Estimates only: a machine-learned model predicted what each named method would give, and no value below is a calculation or measurement. Some random noise has been added.

Using estimated r2SCAN, we find that the interfacial work of separation for the Mo(110)-on-polar orthorhombic hafnia-structured ZrO2(210) interface carrying aluminum impurities at 1.4e15 cm⁻² (remark: not checked against measurements) is about 1.1 J/m2.
We report the estimated r2SCAN+rVV10 work of separation after relaxation for CuZn(110)/Ni2Si(210) with an amount of nitrogen equivalent to 0.20 ML between film and substrate (remark: this method has passed no lab check, and failed one on pairs that react) as 2.7 J/m2.
The estimated r2SCAN+rVV10 prediction for the relaxed work of adhesion of the Sb(0001)-on-B-terminated ZrB2(0001) interface carrying titanium at 11.5 atoms per nm² (remark: this method has passed no lab check, and failed one on pairs that react) is about 3.8 J/m2.
The estimated r2SCAN functional places the work of separation (relaxed separated slabs minus the joined interface, per unit area, with the impurity on its preferred side) for the Ir(111)/baddeleyite-structured ZrO2(111) interface with nitrogen at a coverage of 0.12 ML (remark: not checked against measurements) at 0.6 J/m2.
The estimated r2SCAN result for the relaxed separation work (lower of the values for leaving the impurity on the film or on the substrate) of the La(111)/B-terminated ZrB2(0001) boundary decorated with an amount of oxygen equivalent to 1 ML (remark: not checked against measurements) is 0.4 J/m2.
At the estimated r2SCAN+rVV10 level, the impurity-modified work of separation for Pb(111) in contact with Pb-terminated PbTiO3(100) across an interface containing 8.6e14 atoms/cm² of hydrogen (remark: this method failed a lab check: a work of adhesion's change between two substrates) is 0.23 J/m2.
As for W(110) on ScB2(10-11) with hydrogen at a coverage of 0.58 ML between them (remark: not checked against measurements), the relaxed separation work (lower of the values for leaving the impurity on the film or on the substrate) with estimated r2SCAN comes out at about 1.99 J/m2.
The estimated r2SCAN result for the relaxed interfacial work of separation of the Pt(111)-on-PbF2(111) interface carrying 3.3e14 hydrogen atoms per square centimetre (remark: not checked against measurements) is 0.3 J/m2.
According to estimated r2SCAN, the work of separation (relaxed separated slabs minus the joined interface, per unit area, with the impurity on its preferred side) for baddeleyite-structured HfO2(111) covered first with 1.0e15 carbon atoms per square centimetre and then with Ag(111) (remark: not checked against measurements) equals about 0.51 J/m2.
